Values estimated by a neural network for possibly hypothetical materials.

With ML-r2SCAN+rVV10, we obtain for Fd3̄m Si (110) on a R3̄m CsICl₂ (101̄1) substrate (remark: this method failed a lab check) a work per unit area to separate the interface into two free surfaces of 1.40 J/m^2.
Calculations on Sr₃InBi₂N (Immm) with ML-r2SCAN+rVV10 yield an incompressibility of 43.5 GPa.
Calculations on the interface of InGaP (50% In) with Si (substrate: Al₀.₆₈₇₅Ga₀.₃₁₂₅As(001)) with ML-HSE06+SOC (remark: this method failed a lab check) yield a valence band offset Ev(first layer) − Ev(second layer) of -0.30 eV.
Calculations on FeAlSi₂As₄ (P4̄2m) with ML-r2SCAN+rVV10 yield a shear modulus μ of 33.4 GPa.
Calculations on Ba₂P₃ (Fmmm) with ML-r2SCAN and r2SCAN+rVV10 yield a high-frequency relative permittivity of 8.7.
With an ML model of a dielectric-dependent hybrid+SOC, we obtain for the interface of La₀.₅Y₀.₅ScO₃ with BaSnO₃ (substrate: SrTiO₃(001)) (remark: this method failed a lab check) a conduction band offset Ec(second layer) − Ec(first layer) of -3.38 eV.
Calculations on YSbS3 (Cmc21) with ML-r²SCAN yield an ε∞ (r2SCAN) of 7.85.
With ML-r²SCAN, we obtain for Zr₂Pt₃ (I4/mmm) a shear modulus μ of 62 GPa.
With ML-r²SCAN, we obtain for the interchange of one Co atom and one Mg atom in Mg₅Co₃ (I4/mcm) (charge: 0) a defect formation energy E_form of a closely spaced antisite pair of 0.79 eV.
With ML-r2SCAN+rVV10, we obtain for Pm3̄m HoTl (111) on a Pnma TiB (001) substrate (remark: this method failed a lab check) a work per unit area to separate the interface into two free surfaces of 2.98 J/m^2.
Calculations on Ca₂Co₃Ni₉SbAs₂₇Pb₄ (P4/nmm) with ML-r²SCAN yield an estimated Eg of 0.00 eV.
With ML-r2SCAN+rVV10, we obtain for melt-quenched amorphous YHfSiZrON (12.5 at.% Y, 11.7 at.% Hf, 9.3 at.% Si, 6.8 at.% Zr, 30.5 at.% O and 29.3 at.% N) (remark: a learned potential made the glass) a Young's modulus of 135 GPa.
Calculations on La3YSc4O12 (Pm) with ML-r²SCAN yield an incompressibility of 171 GPa.
Calculations on Ga vacancy (v_{Ga}) diffusion in YGaSb₂ (Pmn2₁) (path: the easiest) with ML-r2SCAN on a learned potential's paths yield a migration barrier of 0.95 eV.
Calculations on a dilute Sn impurity in iridium (P6₃/mmc) with ML-r²SCAN yield an enthalpy of solution from the pure element of 0.66 eV.
With ML-r²SCAN, we obtain for MnAlGe/SiGe (001) an interface energy of 1.58 J/m^2.
With ML-r2SCAN+rVV10, we obtain for the Pt₃Sn (111)–ML ZrSe₂ interface a work of adhesion W_adh for rigid separation of 0.99 J/m^2.
Calculations on a (331) slab of Cs₂FeMoS₄ (Fddd) with an ML model of the study of adsorption in HSE06+D4 (starting from r2SCAN+rVV10's structures) yield a ΔE_ads(CO) at the HSE06-D4 level of -0.64 eV.
Calculations on a Pm3̄m MgPd (110)/P3̄m1 BaMg₂P₂ (0001) stack with ML-r2SCAN+rVV10 with HSE06 band edges (remark: this method failed a lab check) yield an electron injection barrier of 0.41 eV.
With an ML model of a dielectric-dependent hybrid+SOC, we obtain for the interface of β-(Al₀.₂₅Ga₀.₇₅)₂O₃ with β-Al₀.₂₅In₀.₂₅Ga₁.₅O₃ (substrate: β-AlIn₀.₂₅Ga₀.₇₅O₃(010)) (remark: this method failed a lab check) a valence band offset Ev(first layer) − Ev(second layer) of 0.04 eV.
With ML-r2SCAN+rVV10, we obtain for C2/m In₂Ge₂O₇ (110) on a Fm3̄m LiI (100) substrate (remark: this method failed a lab check) a work per unit area to separate the interface into two free surfaces of 0.67 J/m^2.
With ML-r²SCAN, we obtain for a neutral O vacancy in Ba2BiAlO6 (Fm-3m) (O-rich) a formation energy of 1.41 eV.
With ML-r²SCAN, we obtain for KCu₄(PO₄)₃ (P1̄) a heat of formation of -1.80 eV/atom.
Calculations on the (101) surface of Li2PrNdTe4 (P2/m) (from the bulk band edges) with ML-r2SCAN+rVV10 (remark: 4f levels left out) yield an ionization energy of 5.02 eV.
Calculations on melt-quenched amorphous SiLaSrON (23.2 at.% Si, 14.3 at.% La, 3.3 at.% Sr, 35.6 at.% O and 23.7 at.% N) with ML-r²SCAN (remark: a learned potential made the glass) yield a per-atom formation energy of -2.48 eV/atom.
With ML-r2SCAN+rVV10, we obtain for Cmcm TiSi₂ (010) on a Pnma TlF₃ (010) substrate (remark: this method failed a lab check) a work per unit area to separate the interface into two free surfaces of 4.19 J/m^2.
Calculations on a Fd3̄m HfMo₂ (100)/F4̄3m BN (110) stack with ML-r2SCAN+rVV10 with HSE06 band edges (remark: this method failed a lab check) yield an electron injection barrier of 3.02 eV.
Calculations on LuCuAl₂ (Fm3̄m) with ML-r²SCAN yield a resistivity ρ at 300 K of 13.5 μΩ-cm.
With ML-r²SCAN, we obtain for the interchange of one Rh atom and one In atom in BaRh₃In₃ (Pmmn) (charge: 0) a defect formation energy E_form of a closely spaced antisite pair of 1.67 eV.
Calculations on a (100) slab of La₂Zr₃O₇Se₂ (Cmc2₁) with ML-r²SCAN yield an ionization energy of 6.35 eV.
Calculations on Pd(111) on HfO2(001) (baddeleyite structure) with ML-r2SCAN+rVV10 (remark: this method failed a lab check) yield a reversible work per unit area to separate the interface into two free surfaces of 1.43 J/m^2.
With ML-r2SCAN+rVV10, we obtain for a (100) slab of CaYAgTe₂Se (Cmcm) an ionization energy of 5.04 eV.